Machine-learning estimates, not calculations

Task: estimate the ML-estimated r2SCAN+rVV10 result for P63/mmc Ta3AlC2(0001) on P6/mmm ThNi2(0001).
Answer: interface separation energy 5.03 J m-2